Rough figures, taken from calculations and perturbed at random

Crystal, Space group, System, Functional, Remark, Result
α-Al2O3, R-3c, Ge on Al's site next to Zr on Al's site, approximate DFT-HSE06, -, (0/−) thermodynamic transition level above the valence band edge 7.16 eV
wurtzite gallium mononitride, P6₃mc, Ca replacing Ga next to Fe replacing Ga (Ca_Ga–Fe_Ga), approximate DFT-HSE06, -, (0/−) thermodynamic transition level above the valence band edge 0.58 eV
m-hafnium(IV) oxide, -, Sn replacing Hf next to a F interstitial defect (Sn_Hf–Fᵢ), approximate DFT-HSE06, Sn_Hf–F_i(+1) can rearrange into a lower defect; Sn_Hf–F_i(+1) is lower with its parts further apart; Sn_Hf–F_i can rearrange into a lower defect, (+/0) thermodynamic transition level above the valence band edge 0.26 eV
wurtzite AlN, P63mc, Ge on Al's site next to Hf on Al's site, approximate DFT-HSE06, -, (2+/0) thermodynamic transition level above the valence band edge 3.45 eV